ScNi₂/4H-SiC(000-1) interface
functional: ML-DFT (r2SCAN)
interface energy: 1.1 J/m²

silver scandium zirconium sulfide (Ag₂Sc₂ZrS₆) [P2₁, No. 4]
functional: ML-DFT (r2SCAN)
bulk modulus: 61 GPa

Ac2MnO6 [C2/c], at 300 K
functional: ML-r2SCAN+U
isotopically pure lattice thermal conductivity: 2.4 W/(m K)

scandium zirconium germanide (ScZrGe₂) [Cmcm, No. 63]
functional: ML-r2SCAN+D4
formation energy: -0.9 eV per atom

rhodium containing dissolved tellurium at 900 kelvin
functional: ML-DFT (r2SCAN)
free energy of segregation to grain boundaries: -0.9 eV

La-Zn-Al compound La₄Zn₃Al [P-1, No. 2]
functional: ML-DFT (r2SCAN)
plasma frequency: 2.3 eV

PSe₂F [P-1, No. 2]
functional: ML-r2SCAN+rVV10
electron effective mass: 0.8 electron masses

melt-quenched amorphous aluminum zirconium scandium hafnium oxide (Al₀.₄₅Zr₀.₂₃Sc₀.₁₆Hf₀.₁₆O₁.₆₉₅)
functional: ML-r2SCAN+rVV10
remark: a learned potential made the glass
Young's modulus: 145 GPa

tungsten oxide (W₂O) [P-31m, No. 162]
functional: ML-DFT (r2SCAN)
phonon-limited resistivity at 300 K: 44 μΩ cm

Na(110) on zircon-type YVO₄(110)
functional: ML-r2SCAN+rVV10 with HSE06 band edges
electron barrier: 0.1 eV

gadolinium tin rhodium sulfide (Gd₄Sn₄Rh₃S₃) [R-3m, No. 166]
functional: ML-DFT (r2SCAN)
formation energy: -1.2 eV per atom

Cu(111) on β-NaFeO2-type MgSiN₂(010)
functional: ML-r2SCAN+rVV10 with HSE06 band edges
electron barrier: 3.0 eV

platinum scandium oxide (Pt₂ScO₆) [P-31m, No. 162]
functional: ML-DFT (r2SCAN)
plasma frequency: 1.4 eV

Na2Mg(TeO4)2·2H2O [P-1]
functional: ML-DFT (r2SCAN)
remark: without LO-TO splitting
highest zone-center phonon: 3558 cm⁻¹

GaMn₃Sc₃La₉O₄ [Pmc2₁, No. 26]
functional: ML-DFT (PBEsol)
phonon-limited resistivity at 300 K: 212 μΩ cm

melt-quenched amorphous Se-As-Te-Ge-Si (19 at.% As, 16 at.% Te, 12 at.% Ge and 9 at.% Si, balance Se)
functional: ML-hybrid DFT (HSE06)
remark: a learned potential made the glass
estimated gap without tail states: 2.0 eV

melt-quenched amorphous SiBHfON (24.9 at.% Si, 5.4 at.% B, 5.8 at.% Hf, 53.1 at.% O and 10.9 at.% N)
functional: ML-r2SCAN+rVV10
remark: a learned potential made the glass
Young's modulus: 84 GPa

Pd₂As/ZnTe(001) interface
functional: ML-DFT (r2SCAN)
interface energy: 0.7 J/m²

cubic MgAg(100) contact to hexagonal CdSe(10-10)
functional: ML-r2SCAN+rVV10 with HSE06 band edges
remark: this method failed a lab check
electron barrier: -0.1 eV

LaThSbSiO4 [Pbcm]
functional: ML-r2SCAN and HSE06
static dielectric constant: 24

fcc Pt(100) deposited on β-Mo₂N(101)
functional: ML-r2SCAN+rVV10
remark: this method failed a lab check
work of separation: 5.5 J/m²

Tm-Co-Bi compound Tm₆CoBi₂ [P-62m, No. 189]
functional: ML-r2SCAN+rVV10
shear modulus: 37 GPa

PaP2H2O6 [P-3m1]
functional: ML-r2SCAN+rVV10
hole mass: 31 m_e

V₃Sr in contact with amorphous HfO₂
functional: ML-DFT (r2SCAN)
remark: a learned potential made the glass; this method failed a lab check
effective work function: 3.3 eV